Surrogate-model predictions

| compound | symmetry | system | method | remark | result |
|---|---|---|---|---|---|
| bulk hexagonal BN | - | fluorine on the nitrogen site next to a Cu_i interstitial | ML-predicted HSE06 | shallow levels aren't counted | ε(0/-1) measured down from the conduction band edge 1.61 eV |
| 4H-SiC | - | defect pair of an antimony atom occupying a carbon lattice site and a vanadium atom occupying a silicon lattice site | surrogate HSE06 hybrid DFT | - | binding energy (positive if they attract) (Fermi level at the conduction band's bottom) 1.27 eV |
| crystalline InGaZnO4, with Ga and Zn ordered in rows | - | nearest-neighbor pair of yttrium substituting for zinc and a Si_O substitution | estimated HSE06 | shallow levels aren't counted | E(+3/+2) − E_VBM 1.52 eV |
| monoclinic HfO2 | P21/c | Sn replacing a Hf atom paired with a Ni interstitial | estimated HSE06 | - | reaction energy gain for Sn_Hf(0) + Ni_i(+1) → Sn_Hf–Ni_i(+1) 0.2 eV |
| BAs | F-43m | vacancy-assisted Hf on B sites (with V_B) carrying total charge -2, zinc-blende | ML-estimated r2SCAN | - | migration enthalpy 3.83 eV |
| diamond | - | vacancy on the C sublattice and F occupying one C site on neighbouring sites | estimated HSE06 | - | complex binding energy, F_C(+1) + v_C(-1) → F_C–v_C(0) 6.12 eV |
| quartz (SiO2) | P3221 | Sr_Si substitutional defect with P on the Si sublattice as its nearest neighbour | ML-predicted HSE06 | - | binding energy (positive if they attract) (Fermi level at the valence band's top) -0.1 eV |
| wurtzite GaN | P63mc | Be on Ga's site next to N on Ga's site | ML-estimated HSE06 | - | pair binding energy (Be_Ga(-1) + N_Ga(+1) → Be_Ga–N_Ga(0)) 0.84 eV |
| β-Ga2O3 | - | C_Ga-V_O pair | ML-estimated HSE06 | - | neutral binding energy 0.61 eV |
| wurtzite BeO | P63mc | arsenic at a beryllium site paired with scandium substituting for beryllium | ML-HSE06 | - | binding energy of the neutral pair 3.64 eV |
| MgO | Fm-3m | Ca on Mg's site next to N on O's site | ML-HSE06 | shallow levels aren't counted | ε(+4/+3) above the valence band maximum 0.06 eV |
| sapphire (Al2O3) | - | Cd substituting for Al next to Fe on the Al site | surrogate HSE06 | shallow levels aren't counted | E(-1/-2) − E_VBM 4.77 eV |
| monoclinic ZrO2 | - | Ta atom occupying a Zr site beside an Al_Zr substitution | estimated HSE06 | - | fixed-charge binding energy for Al_Zr(-1) + Ta_Zr(0) → Al_Zr–Ta_Zr(-1) 0.09 eV |
| HfZrO4 | Pc | Cr atom at an interstitial site beside substitutional N on the O sublattice, an ordered alloy | ML-HSE06 | - | binding energy in the neutral charge state 2.56 eV |
| wurtzite ZnO | - | one F atom in place of a host O atom immediately neighbouring interstitial Ni | surrogate HSE06 | - | binding energy of the +1 complex 0.11 eV |
| cubic Y2O3 | Ia-3 | Be on Y's site next to Mg on Y's site | surrogate HSE06 | - | binding energy (attraction positive) for Be_Y(+1) + Mg_Y(0) → Be_Y–Mg_Y(+1) 1.09 eV |